# ML estimates for real and hypothetical materials (not calculations)

Formula, Functional, Remark, Result
"Ge-S-Te-As glass (28 at.% S, 25 at.% Te and 4 at.% As, balance Ge)", ML-HSE06, a learned potential made the glass, predicted band gap excluding tail states 1.63 eV
amorphous La48Si46Ti6 oxynitride with 40% N, ML-HSE06, a learned potential made the glass, predicted electronic gap counting tail states 3.73 eV
"scandium silicon magnesium oxide glass (Si/(Sc+Si+Mg) = 0.24, Mg/(Sc+Si+Mg) = 0.17)", ML-r2SCAN, a learned potential made the glass, predicted electronic gap counting tail states 4.19 eV
amorphous Sr49Ga27Mg24 oxide, ML-HSE06, a learned potential made the glass, predicted electronic gap counting tail states 4.22 eV
"SiAlON glass (23.8 at.% Si, 15.8 at.% Al, 38.7 at.% O and 21.7 at.% N)", ML-r2SCAN, a learned potential made the glass, predicted electronic gap counting tail states 3.57 eV
"AlSiTiON glass (19.3 at.% Al, 19.3 at.% Si, 1.6 at.% Ti, 37.7 at.% O and 22.1 at.% N)", ML-HSE06, a learned potential made the glass, predicted electronic gap counting tail states 3.53 eV
"TeLaYON glass (22.9 at.% Te, 13 at.% La, 3.5 at.% Y, 40.6 at.% O and 20 at.% N)", ML-HSE06, a learned potential made the glass, predicted electronic gap counting tail states 3.02 eV
"Te-As-La glass (15 at.% As and 9 at.% La, balance Te)", ML-r2SCAN+D3, a learned potential made the glass, predicted band gap excluding tail states 1.01 eV
amorphous Sb13S58Se29, ML-r2SCAN+D3, a learned potential made the glass, predicted band gap excluding tail states 1.56 eV
magnesium silicon oxide glass (Si/(Mg+Si) = 0.42), ML-HSE06, a learned potential made the glass, predicted electronic gap counting tail states 5.28 eV
"Se-S-Ge-As glass (13 at.% S, 12 at.% Ge and 8 at.% As, balance Se)", ML-HSE06, a learned potential made the glass, predicted band gap excluding tail states 2.40 eV
"Se-Si-Te glass (36 at.% Si and 26 at.% Te, balance Se)", ML-r2SCAN+D3, a learned potential made the glass, predicted band gap excluding tail states 1.86 eV
"Te-Ge-S-Sb glass (28 at.% Ge, 18 at.% S and 16 at.% Sb, balance Te)", ML-r2SCAN+D3, a learned potential made the glass, predicted band gap excluding tail states 1.15 eV
amorphous Si28Ge14S58, ML-HSE06, a learned potential made the glass, predicted band gap excluding tail states 2.96 eV
"aluminum yttrium silicon titanium oxide glass (Y/(Al+Y+Si+Ti) = 0.27, Si/(Al+Y+Si+Ti) = 0.16, Ti/(Al+Y+Si+Ti) = 0.08)", ML-r2SCAN, a learned potential made the glass, predicted electronic gap counting tail states 3.49 eV
"Se-Ge-As-Si-Te glass (20 at.% Ge, 18 at.% As, 9 at.% Si and 6 at.% Te, balance Se)", ML-r2SCAN+D3, a learned potential made the glass, predicted band gap excluding tail states 1.56 eV
amorphous Sr35La34Si31 oxide, ML-r2SCAN, a learned potential made the glass, predicted electronic gap counting tail states 4.11 eV
"silicon tantalum lanthanum oxide glass (Ta/(Si+Ta+La) = 0.4, La/(Si+Ta+La) = 0.13)", ML-r2SCAN, a learned potential made the glass, predicted electronic gap counting tail states 3.96 eV
"Se-As-Ga glass (33 at.% As and 20 at.% Ga, balance Se)", ML-HSE06, a learned potential made the glass, predicted band gap excluding tail states 2.06 eV
amorphous Ge28Si8As9S42Se13, ML-r2SCAN+D3, a learned potential made the glass, predicted band gap excluding tail states 1.91 eV
amorphous Ge38Si15S47, ML-HSE06, a learned potential made the glass, predicted band gap excluding tail states 2.11 eV
"Te-S-Si-Ga glass (29 at.% S, 14 at.% Si and 12 at.% Ga, balance Te)", ML-HSE06, a learned potential made the glass, predicted band gap excluding tail states 1.68 eV
aluminum strontium magnesium oxide glass (Al0.82Sr0.12Mg0.06O1.41), ML-r2SCAN, a learned potential made the glass, predicted electronic gap counting tail states 4.00 eV
amorphous Si26As11Te63, ML-r2SCAN+D3, a learned potential made the glass, predicted band gap excluding tail states 1.26 eV